ML estimates for real and hypothetical materials (not calculations).

Calculations on Ag2FeCl4 (Pbam, orthorhombic) with ML-r2SCAN+U shifted to the HSE06 gap yield a predicted absorption onset energy minus bandgap of 0.69 eV.
Calculations on Ba2Ga2Te5 (Pm, monoclinic) with ML-r2SCAN+rVV10 shifted to the HSE06 gap yield a predicted absorption onset energy minus bandgap of 0.27 eV.